{"compound": "amorphous Si13Ag52S35", "method": "ML-r2SCAN+rVV10", "remark": "a learned potential made the glass", "ΔE_form [eV/atom]": -0.2}
{"compound": "a-Fe-P-Nb-Ag (21 at.% P, 8 at.% Nb and 8 at.% Ag, balance Fe)", "method": "ML-DFT-r2SCAN", "remark": "a learned potential made the glass", "ΔE_form [eV/atom]": -0.1}
{"compound": "amorphous B48Ta40Si12 oxide", "method": "ML-r2SCAN+rVV10", "remark": "a learned potential made the glass", "ΔE_form [eV/atom]": -2.8}
{"compound": "amorphous Si61Al25N14 oxynitride with 54% N", "method": "ML-r2SCAN+rVV10", "remark": "a learned potential made the glass", "ΔE_form [eV/atom]": -1.8}
{"compound": "melt-quenched amorphous zirconium yttrium oxide (Zr0.65Y0.35O1.825)", "method": "ML-r2SCAN+rVV10", "remark": "a learned potential made the glass", "ΔE_form [eV/atom]": -3.7}
{"compound": "amorphous C66B9O9H16 at 2.270 g/cm³", "method": "ML-r2SCAN+rVV10", "remark": "a learned potential made the glass", "ΔE_form [eV/atom]": 0.0}
{"compound": "melt-quenched amorphous Y7N3 (mass density 2.911 g cm⁻³)", "method": "ML-r2SCAN+rVV10", "remark": "a learned potential made the glass", "ΔE_form [eV/atom]": -0.7}
{"compound": "melt-quenched amorphous NbBaON (25 at.% Nb, 10.2 at.% Ba, 49.3 at.% O and 15.6 at.% N)", "method": "ML-r2SCAN+rVV10", "remark": "a learned potential made the glass", "ΔE_form [eV/atom]": -2.6}
{"compound": "amorphous Zr48Al47Ba5 oxide", "method": "ML-r2SCAN+rVV10", "remark": "a learned potential made the glass", "ΔE_form [eV/atom]": -3.5}
{"compound": "amorphous Nb45Te37Pd18 oxide", "method": "ML-r2SCAN+rVV10", "remark": "a learned potential made the glass", "ΔE_form [eV/atom]": -2.0}
{"compound": "amorphous As39Si13Ta14Se34", "method": "ML-r2SCAN+rVV10", "remark": "a learned potential made the glass", "ΔE_form [eV/atom]": -0.3}
{"compound": "amorphous Si89N11 at 2.528 g/cm³", "method": "ML-r2SCAN+rVV10", "remark": "a learned potential made the glass", "ΔE_form [eV/atom]": 0.1}
{"compound": "melt-quenched amorphous scandium tin magnesium hafnium oxide (Sc0.4Sn0.38Mg0.14Hf0.08O1.66)", "method": "ML-r2SCAN+rVV10", "remark": "a learned potential made the glass", "ΔE_form [eV/atom]": -2.8}
{"compound": "amorphous Sn55Zn24Mg21 oxide", "method": "ML-r2SCAN+rVV10", "remark": "a learned potential made the glass", "ΔE_form [eV/atom]": -1.9}
{"compound": "melt-quenched amorphous zinc gallium tin oxide (Zn0.56Ga0.23Sn0.21O1.325)", "method": "ML-r2SCAN+rVV10", "remark": "a learned potential made the glass", "ΔE_form [eV/atom]": -1.7}
{"compound": "a-Zr-Bi-O (cation ratio Zr:Bi = 52:48)", "method": "ML-r2SCAN+rVV10", "remark": "a learned potential made the glass", "ΔE_form [eV/atom]": -2.6}